Machine-learning estimates, not calculations

According to ML-DFT-HSE06, the Mn_Hf-Al_Hf complex in baddeleyite-type hafnium dioxide (remark: shallow levels aren't counted) has a transition level above valence band (-1/-2) of 2.08 eV.
At the surrogate DFT-r2SCAN level, migration of the Pd interstitial in β-gallia (#12) (q = +2) shows a migration barrier of 0.78 eV.
According to surrogate DFT-HSE06, the Fe_i-Be_Ga complex in hexagonal gallium(III) nitride has a binding energy (positive if they attract) (Be_Ga(0) + Fe_i(+2) → Be_Ga–Fe_i(+2)) of 2.07 eV.
At the ML-DFT-r2SCAN level, vacancy-mediated Ta diffusion on the Zn sublattice in zinc-blende ZnSe (#216) (q = +1) shows a migration barrier of 1.74 eV.